Machine-learning estimates, not calculations

estimated r²SCAN gives vacancy-mediated Mn diffusion on the C sublattice in 4H-carborundum (q=0) a migration barrier of 4.62 eV. ML-estimated HSE predicts that Ca on Zr's site next to a vacancy of Zr in monoclinic ZrO2 (P21/c) (remark: shallow levels aren't counted) has a transition level above valence band (-2/-4) of 2.21 eV.